Surrogate-model predictions

ML-estimated r2SCAN+rVV10 gives CuGaSe2(103) (I-42d) on Ba2ZnN2(110) (I4/mmm) a work per unit area to separate the interface into two free surfaces of 0.96 J/m2.
ML-estimated r2SCAN+rVV10 predicts that Sn(100) (I4_1/amd) on TiO2(100) (P4_2/mnm) (remark: this method failed a lab check: work of separation) has a work per unit area to separate the interface into two free surfaces of 0.49 J/m2.
ML-estimated r2SCAN+rVV10 gives CsBr(110) (Pm-3m) on CaCN2(01-12) (R-3m) a work per unit area to separate the interface into two free surfaces of 0.3 J/m2.
ML-estimated r2SCAN+rVV10 gives Ru(10-11) (P6_3/mmc) on Mo3Si(100) (Pm-3n) a work per unit area to separate the interface into two free surfaces of 5.47 J/m2.
ML-estimated r2SCAN+rVV10 gives Mg(0001) (P6_3/mmc) on Ti(10-11) (P6_3/mmc) a work per unit area to separate the interface into two free surfaces of 2.52 J/m2.
ML-estimated r2SCAN+rVV10 gives V3Si(111) (Pm-3n) on W(110) (Im-3m) a work per unit area to separate the interface into two free surfaces of 5.04 J/m2.
ML-estimated r2SCAN+rVV10 predicts that NbGe2(10-10) (P6_222) on Zr2Ni(211) (I4/mcm) has a work per unit area to separate the interface into two free surfaces of 3.76 J/m2.
ML-estimated r2SCAN+rVV10 gives Im-3m Ta(110) on P21/m ZrTe3(001) a work per unit area to separate the interface into two free surfaces of 2.11 J/m2.
ML-estimated r2SCAN+rVV10 gives ZrN(100) (Fm-3m) on AgScO2(0001) (R-3m) (remark: this method failed a lab check: work of separation) a work per unit area to separate the interface into two free surfaces of 1.5 J/m2.
ML-estimated r2SCAN+rVV10 gives Ag(110) (Fm-3m) on ScPd3(100) (Pm-3m) a work per unit area to separate the interface into two free surfaces of 2.82 J/m2.
ML-estimated r2SCAN+rVV10 predicts that AuSn4(001) (Ccce) on AlSb(110) (F-43m) (remark: this method failed a lab check: work of separation) has a work per unit area to separate the interface into two free surfaces of 0.74 J/m2.
ML-estimated r2SCAN+rVV10 gives I4/mcm W2B(211) on Fm-3m Ir(100) a work per unit area to separate the interface into two free surfaces of 6.08 J/m2.
ML-estimated r2SCAN+rVV10 predicts that LuIr2(111) (Fd-3m) on SrAgP(10-10) (P6_3/mmc) (remark: this method failed a lab check: work of separation) has a work per unit area to separate the interface into two free surfaces of 2.27 J/m2.
ML-estimated r2SCAN+rVV10 gives Cd(10-10) (P6_3/mmc) on K2Te(111) (Fm-3m) (remark: this method failed a lab check: work of separation) a work per unit area to separate the interface into two free surfaces of 0.35 J/m2.
ML-estimated r2SCAN+rVV10 predicts that In(001) (I4/mmm) on Fe2B(001) (I4/mcm) has a work per unit area to separate the interface into two free surfaces of 2.47 J/m2.
ML-estimated r2SCAN+rVV10 gives Pm-3m RuAl(110) on Cmcm SrSn(001) a work per unit area to separate the interface into two free surfaces of 2.01 J/m2.
ML-estimated r2SCAN+rVV10 predicts that ZrW2(100) (Fd-3m) on Na(100) (Im-3m) has a work per unit area to separate the interface into two free surfaces of 1.62 J/m2.
ML-estimated r2SCAN+rVV10 gives PtTe(0001) (R-3m) on Hf(0001) (P6_3/mmc) a work per unit area to separate the interface into two free surfaces of 2.35 J/m2.
ML-estimated r2SCAN+rVV10 gives Pb(001) bonded to anti-CdI2-structured Nb2C(01−11) (remark: this method has passed no lab check, and failed one on pairs that react) a reversible work per unit area to separate the interface into two free surfaces of 1.77 J/m2.
ML-estimated r2SCAN+rVV10 predicts that LaPd3(110) (Pm-3m) on Fe(100) (Im-3m) has a work per unit area to separate the interface into two free surfaces of 2.92 J/m2.
ML-estimated r2SCAN+rVV10 predicts that MoP(10-10) (P-6m2) on NbP(001) (I4_1md) has a work per unit area to separate the interface into two free surfaces of 5.21 J/m2.
ML-estimated r2SCAN+rVV10 predicts that WSi2(110) (I4/mmm) on Hf5Al3N(0001) (P6_3/mcm) has a work per unit area to separate the interface into two free surfaces of 3.84 J/m2.
ML-estimated r2SCAN+rVV10 predicts that ScPt(110) (Pm-3m) on Sb2S3(100) (Pnma) (remark: this method failed a lab check: work of separation) has a work per unit area to separate the interface into two free surfaces of 1.85 J/m2.
ML-estimated r2SCAN+rVV10 gives Fm-3m Ni(111) on P63/mmc LiNbO2(0001) (remark: this method failed a lab check: work of separation) a work per unit area to separate the interface into two free surfaces of 1.13 J/m2.
ML-estimated r2SCAN+rVV10 predicts that YSi(010) (Cmcm) on ZrNi3(10-10) (P6_3/mmc) has a work per unit area to separate the interface into two free surfaces of 3.29 J/m2.
ML-estimated r2SCAN+rVV10 predicts that Ni3C(10-14) (R-3c) on TaRu(101) (P4/mmm) has a work per unit area to separate the interface into two free surfaces of 4.48 J/m2.
ML-estimated r2SCAN+rVV10 gives HfO2(001) (Pbca) on BiVO4(010) (C2/c) a work per unit area to separate the interface into two free surfaces of 2.17 J/m2.
ML-estimated r2SCAN+rVV10 predicts that Cu(110) (Fm-3m) on SnSb2Te4(0001) (R-3m) (remark: this method failed a lab check: work of separation) has a work per unit area to separate the interface into two free surfaces of 1.21 J/m2.
ML-estimated r2SCAN+rVV10 predicts that P-3m1 SnSe2(0001) on P21/m PbTi3O7(001) has a work per unit area to separate the interface into two free surfaces of 0.39 J/m2.
ML-estimated r2SCAN+rVV10 predicts that TbHg(111) (Pm-3m) on Ga2O3(10-11) (R-3c) (remark: this method failed a lab check: work of separation) has a work per unit area to separate the interface into two free surfaces of 3.34 J/m2.
ML-estimated r2SCAN+rVV10 predicts that Ga(111) (Cmce) on Sr2GeSe4(100) (Ama2) (remark: this method failed a lab check: work of separation) has a work per unit area to separate the interface into two free surfaces of 0.64 J/m2.
ML-estimated r2SCAN+rVV10 gives SrTl(111) (Pm-3m) on MoN(11-20) (P6_3mc) a work per unit area to separate the interface into two free surfaces of 2.29 J/m2.